Formula  Space group  Case  Method  Remark  Result
Se-Te-As-Sb glass (39 at.% Te, 9 at.% As and 9 at.% Sb, balance Se)  -  -  ML-r2SCAN+rVV10  a learned potential made the glass  modulus of elasticity in tension 18 GPa
Fe3In(111) (Fm-3m) with a scandium monosilicide (010) overlayer, lattice match 3  -  -  ML-r2SCAN+rVV10  this method failed a lab check  work of separation (WoS) 3.0 J/m2
non-crystalline Sc-Hf (21 at.% Hf, balance Sc)  -  -  ML-DFT-r2SCAN  a learned potential made the glass; the modulus is about 15% above a fully relaxed glass's  modulus of elasticity in tension 55 GPa
RaInF5  No. 15  at 300 K  ML-DFT-r2SCAN  -  isotopically pure κ_ph 1.2 W/m·K